Q: What does ML-r²SCAN + SOC give for CoPt$_{3}$O$_{8}$ [#166]?
A: The spin-splitting parameter α of the conduction band is 0.0000 eV Å.

Task: estimate the ML-r²SCAN + SOC result for C$_{4}$H$_{4}$K$_{2}$O$_{4}$S [#14].
Answer: spin-splitting parameter α of the conduction band 0.0000 eV Å

Q: What does ML-r²SCAN + SOC give for C$_{12}$H$_{9}$P$_{3}$O$_{2}$S [#2]?
A: The spin-splitting parameter α of the conduction band is 0.0000 eV Å.

Q: What does ML-r²SCAN + SOC give for CsCaPO$_{4}$ [#147]?
A: The spin-splitting parameter α of the conduction band is 0.0000 eV Å.

Task: estimate the ML-r²SCAN + SOC result for Li$_{14}$As$_{2}$O$_{3}$N$_{6}$ [#1].
Answer: spin-splitting parameter α of the conduction band 0.0219 eV Å

Q: What does ML-r²SCAN + SOC give for CoSBr [#59]?
A: The spin-splitting parameter α of the conduction band is 0.0000 eV Å.

Q: What does ML-r²SCAN + SOC give for BaPTe3 [P21/c]?
A: The spin-splitting parameter α of the conduction band is 0.0000 eV Å.

Q: What does ML-r²SCAN + SOC give for Th$_{2}$Ni$_{2}$InBi [#122]?
A: The spin-splitting parameter α of the conduction band is 0.2448 eV Å.

Task: estimate the ML-r²SCAN + SOC result for Sr2Ge2O7 [Cm].
Answer: spin-splitting parameter α of the conduction band 0.0615 eV Å

Task: estimate the ML-r²SCAN + SOC result for K$_{5}$InBi$_{2}$Br$_{6}$Cl$_{4}$ [#12].
Answer: spin-splitting parameter α of the conduction band 0.0000 eV Å

Q: What does ML-r²SCAN + SOC give for SrBe$_{2}$N$_{2}$ [#140]?
A: The spin-splitting parameter α of the conduction band is 0.0000 eV Å.

Q: What does ML-r²SCAN + SOC give for RbAsO$_{3}$ [#129]?
A: The spin-splitting parameter α of the conduction band is 0.0000 eV Å.

Task: estimate the ML-r²SCAN + SOC result for Li$_{4}$HgP$_{2}$ [#1].
Answer: spin-splitting parameter α of the conduction band 0.1726 eV Å

Task: estimate the ML-r²SCAN + SOC result for Cs3NaZn2I8 [P-3m1].
Answer: spin-splitting parameter α of the conduction band 0.0000 eV Å

Task: estimate the ML-r²SCAN + SOC result for BaBi$_{3}$O$_{4}$SeBr [#129].
Answer: spin-splitting parameter α of the conduction band 0.0000 eV Å

Task: estimate the ML-r²SCAN + SOC result for C10H10N2O3 [P-1].
Answer: spin-splitting parameter α of the conduction band 0.0000 eV Å

Q: What does ML-r²SCAN + SOC give for CsLiNb$_{2}$O$_{4}$ [#35]?
A: The spin-splitting parameter α of the conduction band is 0.0902 eV Å.

Task: estimate the ML-r²SCAN + SOC result for Na4Li3Al2F13 [Fm-3m].
Answer: spin-splitting parameter α of the conduction band 0.0000 eV Å

Task: estimate the ML-r²SCAN + SOC result for ScZrSbS$_{6}$ [#163].
Answer: spin-splitting parameter α of the conduction band 0.0000 eV Å

Task: estimate the ML-r²SCAN + SOC result for BaSe$_{2}$ [#139].
Answer: spin-splitting parameter α of the conduction band 0.0000 eV Å

Q: What does ML-r²SCAN + SOC give for CaZrSeS$_{2}$ [#123]?
A: The spin-splitting parameter α of the conduction band is 0.0000 eV Å.

Task: estimate the ML-r²SCAN + SOC result for GaWTcO$_{8}$ [#156].
Answer: spin-splitting parameter α of the conduction band 0.1294 eV Å

Task: estimate the ML-r²SCAN + SOC result for rhombohedral Cs2Na4SbAsCl12 [No. 146].
Answer: spin-splitting parameter α of the conduction band 0.1195 eV Å

Q: What does ML-r²SCAN + SOC give for K$_{3}$Tl$_{3}$TeO$_{8}$ [#166]?
A: The spin-splitting parameter α of the conduction band is 0.0000 eV Å.

Task: estimate the ML-r²SCAN + SOC result for MgSiSeO$_{6}$ [#163].
Answer: spin-splitting parameter α of the conduction band 0.0000 eV Å

Task: estimate the ML-r²SCAN + SOC result for ZnGaAlTe2S2 [C2].
Answer: spin-splitting parameter α of the conduction band 0.2283 eV Å

Task: estimate the ML-r²SCAN + SOC result for H$_{2}$BrI [#15].
Answer: spin-splitting parameter α of the conduction band 0.0000 eV Å

Q: What does ML-r²SCAN + SOC give for Rb$_{6}$I$_{5}$Br [#12]?
A: The spin-splitting parameter α of the conduction band is 0.0000 eV Å.

Task: estimate the ML-r²SCAN + SOC result for C$_{18}$H$_{36}$Cl$_{4}$N$_{8}$O$_{6}$Pd [#2].
Answer: spin-splitting parameter α of the conduction band 0.0000 eV Å

Task: estimate the ML-r²SCAN + SOC result for ZrSc$_{2}$TiCu$_{2}$O$_{8}$ [#8].
Answer: spin-splitting parameter α of the conduction band 0.0637 eV Å

Task: estimate the ML-r²SCAN + SOC result for NaAg$_{2}$GaF$_{6}$ [#225].
Answer: spin-splitting parameter α of the conduction band 0.0000 eV Å

Task: estimate the ML-r²SCAN + SOC result for BaCa$_{3}$O$_{4}$ [#221].
Answer: spin-splitting parameter α of the conduction band 0.0000 eV Å